Neural-network predictions.

According to ML-r²SCAN+rVV10 with HSE06 band edges, the orthorhombic Rh₂O₃ (010)/monoclinic Cu₂GeSe₃ (010) heterointerface, lattice match 2 has a VBO (Rh₂O₃ − Cu₂GeSe₃) of -0.84 eV.